Surrogate-model predictions

At the surrogate r2SCAN level, iron hopping between interstitial positions in rutile GeO₂ (3+ charge state) shows a migration barrier of 0.85 eV. According to ML-predicted HSE06, a defect pair of the carbon vacancy and tellurium substituting for silicon (V_{C}–Te_{Si}) in 4H-SiC has an E_bind (isolated defects minus complex) for Te_{Si}⁰ + V_{C}²⁻ → (Te_{Si}-V_{C})²⁻ of 3.96 eV. At the ML-predicted HSE06 level, a defect pair of the nitrogen vacancy and barium substituting for aluminum (V_{N}–Ba_{Al}) in AlN shows an E_bind (isolated defects minus complex) for Ba_{Al}⁻ + V_{N}⁺ → (Ba_{Al}-V_{N})⁰ of 2.63 eV. According to ML-estimated HSE06, a defect pair of the nickel interstitial and copper substituting for hafnium (Niᵢ–Cu_{Hf}) in monoclinic HfO₂ (remark: shallow levels aren't counted) has a (2−/3−) CTL below the CBM of 1.57 eV. According to ML-predicted HSE06, a defect pair of tungsten substituting for hafnium and carbon substituting for hafnium (W_{Hf}–C_{Hf}) in HfZrO₄ (space group No. 7) (atomically ordered alloy) has an E_bind (isolated defects minus complex) for Fermi energy at the conduction band edge of -0.78 eV. At the ML-estimated HSE06 level, interstitial Cl next to interstitial H in α-Al2O3 (space group R-3c) shows an E_bind (isolated defects minus complex) for Clᵢ²⁺ + Hᵢ⁺ → (Clᵢ-Hᵢ)³⁺ of -0.2 eV. At the estimated HSE06 level, a defect pair of scandium substituting for indium and a phosphorus antisite on the indium site (Sc_{In}–P_{In}) in InP shows an E_bind (isolated defects minus complex) for neutral defects of 0.15 eV. According to estimated HSE06, Ga on O's site next to a vacancy of O in monoclinic ZrO2 (space group P21/c) (remark: shallow levels aren't counted) has a (7+/5+) CTL above the VBM of 1.55 eV. According to estimated r2SCAN, vacancy-mediated oxygen diffusion on the tellurium sublattice in CdTe (1+ charge state) has a migration barrier of 1.5 eV. According to ML-estimated r2SCAN, vacancy-mediated cadmium diffusion on the gallium sublattice in GaSb (4- charge state) has a migration barrier of 2 eV. At the ML-estimated HSE06 level, a defect pair of a beryllium substitutional and a silver substitutional (Be_{C}–Ag_{C}) in C (space group No. 227) (remark: shallow levels aren't counted) shows a (2−/3−) CTL below the CBM of 0.43 eV. At the estimated HSE06 level, N on O's site next to interstitial Cu in β-Ga2O3 (space group C2/m) shows an E_bind (isolated defects minus complex) for N_{O}⁰ + Cuᵢ²⁺ → (N_{O}-Cuᵢ)²⁺ of 0.29 eV. At the ML-estimated HSE06 level, a defect pair of the silicon self-interstitial and a silver substitutional (Siᵢ–Ag_{Si}) in Si (remark: shallow levels aren't counted) shows a (+/0) CTL above the VBM of 0.67 eV. At the ML-estimated r2SCAN level, C migration by the vacancy mechanism in MgO (space group Fm-3m) (rock-salt, on Mg's site, paired with a vacancy of Mg, charge 0) shows a migration barrier of 3.05 eV. At the ML-estimated HSE06 level, a defect pair of the nitrogen interstitial and iodine substituting for oxygen (Nᵢ–I_{O}) in ZnO shows an E_bind (isolated defects minus complex) for Fermi energy at mid-gap of 0.04 eV. According to surrogate r2SCAN, vacancy-mediated lithium diffusion on the aluminum sublattice in AlAs (5- charge state) has a migration barrier of 1.73 eV.